Approximate values from a learned model (not first-principles results)

When ThRh$_{3}$Zn$_{2}$ [P-3m1, #164] is calculated with ML-r2SCAN meta-GGA, the resistivity–mean free path product along the worst axis is 22 ×10⁻¹⁶ Ω m².